We used a machine-learned model to estimate what the named method would give for every value below; these are not calculations or measurements. Some random noise has been added.

Method: ML-HSE06; property: association energy for neutral defects (energy released on pairing); structure: Mn(Mo)-C(i) in molybdenite (molybdenum disulfide) (P63/mmc, #194); value: 0.4 eV.
The binding energy of the complex (energy cost of separating the pair) for neutral pair from neutral constituents obtained with ML-HSE06 for an interstitial iron atom next to substitutional cadmium (Fe_i–Cd_Si) in diamond cubic silicon is about 1.4 eV.
For Ag on Si's site next to interstitial Cu in zinc-blende SiGe (F-43m, an ordered alloy), ML-HSE06 gives the binding energy for neutral pair from neutral constituents (energy released on pairing) as 1.6 eV.
Property: association energy (positive = bound) for neutral pair from neutral constituents; system: Co on B's site next to interstitial Sc in BN (F-43m); ML-HSE06 value: 4.85 eV.
Going by ML-HSE06, the binding energy (positive if they attract) (between neutral defects) for a Pt–W defect pair (Pt_Sn–Wᵢ) in α-tin monoxide should be about 3.3 eV.
If ML-HSE06 is used for the P-Pd pair (P_{Ge}–Pd_{Si}) in zincblende Si0.5Ge0.5 (atomically ordered alloy), the resulting binding energy (positive if they attract) (between neutral defects) is about 2.2 eV.
For the best-site segregation energy (interface minus semiconductor interior) of Co at an interstitial site at the SiGe(001) face beneath a layer of RhSi (remark: an idealized interface), ML-r²SCAN yields -2.1 eV.
In the case of an interface holding an amount of S equivalent to 1.56 ML between Na(110) and TiO2-ended SrTiO3(001) (remark: not checked against measurements), the relaxed work of separation from ML-r²SCAN is 0.5 J/m^2.
Applied to Al(001) bonded to MoSi2(001) with H at a dose of 4.3e14 cm^-2 in between (remark: not checked against measurements), ML-r²SCAN gives the work of separation as about 1.54 J/m^2.
For Pb(111)/B-ended TaB2(0001) with 8.1e14 F atoms per square centimetre between film and substrate (remark: this method has passed no lab check, and failed one on pairs that react), the relaxed film-substrate work of separation at the ML-r2SCAN+rVV10 level of theory is 1.0 J/m^2.
